Estimates for ideal, clean interfaces

ML-predicted r2SCAN+rVV10 run on Sc2C (0001)/In (101) stack finished: work of separation = 2.57 J/m²
ML-predicted r2SCAN+rVV10 run on Pb(001) on PdSi(111) (MnP structure) (remark: this method has passed no lab check, and failed one on pairs that react) finished: work of separation = 1.4 J/m²
ML-predicted r2SCAN+rVV10 run on BaMoO3 (110)/LiF (100) stack (remark: this method failed a lab check: work of separation) finished: work of separation = 0.45 J/m²
ML-predicted r2SCAN+rVV10 run on Mo3Ge (111)/Cu (111) stack finished: work of separation = 3.49 J/m²
ML-predicted r2SCAN+rVV10 run on Pm-3m TiRu(100) on I4/mmm Sr2TiO4(001) (remark: this method failed a lab check: work of separation) finished: work of separation = 1.51 J/m²
ML-predicted r2SCAN+rVV10 run on VP (10-10)/TaB2 (0001) stack finished: work of separation = 3.88 J/m²
ML-predicted r2SCAN+rVV10 run on TiN (100)/LaSF (001) stack (remark: this method failed a lab check: work of separation) finished: work of separation = 0.94 J/m²
ML-predicted r2SCAN+rVV10 run on W5Si3 (100)/ScSi (010) stack finished: work of separation = 2.26 J/m²
ML-predicted r2SCAN+rVV10 run on YIr2 (111)/Ti (10-11) stack finished: work of separation = 4.49 J/m²
ML-predicted r2SCAN+rVV10 run on Hf3Al3C5 (0001)/Ba5Nb4O15 (0001) stack (remark: this method failed a lab check: work of separation) finished: work of separation = 2.13 J/m²
ML-predicted r2SCAN+rVV10 run on YGe3 (010)/Co2Si (001) stack finished: work of separation = 3.16 J/m²
ML-predicted r2SCAN+rVV10 run on P-1 Bi4O7(100) on R-3m CdCl2(0001) finished: work of separation = 0.19 J/m²
ML-predicted r2SCAN+rVV10 run on CoGa3 (001)/LiTl (110) stack finished: work of separation = 1.79 J/m²
ML-predicted r2SCAN+rVV10 run on HgIn (01-12)/Pd5B2 (100) stack finished: work of separation = 2.61 J/m²
ML-predicted r2SCAN+rVV10 run on Pd4Se (001)/MoC (10-10) stack finished: work of separation = 3.67 J/m²
ML-predicted r2SCAN+rVV10 run on Ta5N6 (0001)/SnS (100) stack (remark: this method failed a lab check: work of separation) finished: work of separation = 1.99 J/m²